| crystal | symmetry | case | method | remark | result |
|---|---|---|---|---|---|
| Ag | Fm-3m | dilute Al solute | ML-DFT (r2SCAN) | - | dissolution energy from the elemental solute -0.2 eV |
| glassy Te₇₅Ge₁₉Si₆ | - | - | ML-r²SCAN+D3 | a learned potential made the glass | predicted bandgap without tail states 1.0 eV |
| Ag₃Sb/c-BN(110) | - | - | ML-r²SCAN with HSE06 band edges | this method failed a lab check | φBn 2.2 eV |
| F6 H8 N2 Na1 Sc1 | Fm-3m | - | ML-GW (G0W0@r²SCAN) | - | predicted band gap Eg 11.1 eV |
| Cu2 Ru1 Zr3 | P-3m1 | - | ML-DFT (r2SCAN) | - | shear elastic modulus 46 GPa |
| LiCa3C20 | Pmmm | (101) surface | ML-DFT-PBEsol | - | work function Φ 3.4 eV |
| monolayer MoS2 on Pd(110) | - | - | ML-r²SCAN+rVV10 with HSE06 band edges | this method failed a lab check | φBn 0.9 eV |
| Co1 Sb3 Zr2(001) | P-4m2 | - | ML-DFT (r2SCAN) | - | meta-GGA (r2SCAN) adsorption energy for *F -1.0 eV |
| Cd1 Ni2 O4 | I4₁/amd | - | ML-r²SCAN+U | - | formation energy from the elements -1.1 eV/atom |
| hexagonal MnSb(10-10)/cubic PbTiO₃(100) interface | - | - | ML-r²SCAN+rVV10 with HSE06 band edges | this method failed a lab check | φBn 0.8 eV |
| junction between La₀.₅Y₀.₅Sc₀.₇₅Lu₀.₂₅O₃ and CaZrO₃, pseudomorphic on La₀.₅Bi₀.₅InO₃(001) | - | - | an ML model of a dielectric-dependent hybrid + SOC | this method failed a lab check | VBM of La₀.₅Y₀.₅Sc₀.₇₅Lu₀.₂₅O₃ relative to CaZrO₃ 0.7 eV |
| glassy Al₀.₇₈La₀.₁₃Hf₀.₀₉O₁.₃₉N₀.₁ | - | - | ML-r²SCAN+rVV10 | a learned potential made the glass | ΔE_form -3.2 eV/atom |
| junction between ZnₓCd₁₋ₓSe (x = 0.375) and AlAs₁₋ₓSbₓ (x = 0.5), pseudomorphic on In₀.₃₇₅Al₀.₆₂₅Sb(001) | - | - | ML-HSE06 + SOC | this method failed a lab check | CBM of AlAs₀.₅Sb₀.₅ relative to Zn₀.₃₇₅Cd₀.₆₂₅Se 0.7 eV |
| glassy Ga₅₄As₂₉Ge₁₇ | - | - | ML-r²SCAN+D3 | a learned potential made the glass | energy of formation per atom -0.4 eV/atom |
| Ga2 O5 Si1 | P2₁/c | Ga–Si exchange defect, charge: 0 | ML-DFT (r2SCAN) | - | formation energy of a pair of neighbouring anti-site defects 1.4 eV |
| Al(001) on RhSi(001) (FeSi structure) | - | - | ML-r²SCAN+rVV10 | this method failed a lab check | work of separation 2.4 J/m^2 |
| junction between In₀.₁₂₅Al₀.₀₆₂₅Ga₀.₈₁₂₅As and In₀.₉₃₇₅Ga₀.₀₆₂₅As₀.₆₂₅P₀.₃₇₅, pseudomorphic on InP(001) | - | - | ML-HSE06 + SOC | this method failed a lab check | CBM of In₀.₉₃₇₅Ga₀.₀₆₂₅As₀.₆₂₅P₀.₃₇₅ relative to In₀.₁₂₅Al₀.₀₆₂₅Ga₀.₈₁₂₅As -0.2 eV |
| body-centered cubic Mo(100)/rhombohedral Bi₂Te₂Se(0001) interface | - | - | ML-r²SCAN+rVV10 with HSE06 band edges | this method failed a lab check | φBn -0.6 eV |
| WIr/Si(001) | - | - | ML-r²SCAN with HSE06 band edges | this method failed a lab check | φBn 0.6 eV |
| triclinic HfZrO₄(001) [baddeleyite (001)]/hexagonal WS₂(0001) | - | - | ML-r²SCAN+rVV10 | this method failed a lab check | work of separation 0.4 J/m^2 |
| La1 P1 S4 | I4₁/acd | - | ML-DFT (r2SCAN) | - | bulk elastic modulus 38 GPa |
| trigonal Se(10-10)/tetragonal AgAlS₂(101) | - | - | ML-r²SCAN+rVV10 | this method failed a lab check | work of separation 0.4 J/m^2 |
| glassy Al₂O₃–SiO₂–TiO₂ (57.5 mol% Al₂O₃, 25.2 mol% SiO₂, 17.3 mol% TiO₂) | - | - | ML-DFT (r2SCAN) | a learned potential made the glass | energy of formation per atom -3.1 eV/atom |
| Ca(NH2)2 | Pmmm | - | ML-DFT (r2SCAN) | - | mh* 1.7 m_0 |
| Li4TiSi3Rh4O16 | Pnma | - | ML-PBE0 | without LO-TO splitting | ω_max(Γ) 1030 1/cm |
| Al1 Hf2 Pd2 Sb1 | I-42d | point defect Ge_{Sb} | ML-r²SCAN with HSE06 band edges | further charges may be stable | trap level Et − Ev (1-/0) 0.0 eV |
| Ag2 In3 Ir3(010) | P-1 | - | ML-RPBE | - | N adsorption energy (RPBE) 1.0 eV |
| W(110)–B-terminated AlB₂(0001) interface | - | - | ML-r²SCAN+rVV10 | this method failed a lab check | work of separation 5.3 J/m^2 |
| tetragonal CdZnTe₂(001) [zincblende (100)]/tetragonal GeO₂(101) heterojunction | - | - | ML-r²SCAN+rVV10 with HSE06 band edges | - | VBM of CdZnTe₂ relative to GeO₂ 3.2 eV |
| Co1 In2 O6 Se1 | C2/c | - | ML-r²SCAN+U | - | bulk elastic modulus 129 GPa |
| F4In5Al2 | P2/m | - | ML-DFT (r2SCAN) | - | formation energy from the elements -1.6 eV/atom |
| RuAs2 | P21/c | Ru migration by the interstitial mechanism, path: the easiest | ML-HSE06 on a learned potential's paths | - | migration barrier 1.2 eV |